Machine-learning estimates, not calculations

compound, system, theory, result
β-Ga2O3, Be_Ga-F_i pair, ML-predicted HSE06, binding energy for Be_Ga(-1) + F_i(0) → Be_Ga–F_i(-1) 0.62 eV
baddeleyite-type HfO2, substitutional N on the O site and a single Ni interstitial on neighbouring sites, estimated HSE06, association energy for N_O(-1) + Ni_i(0) → N_O–Ni_i(-1) 0.4 eV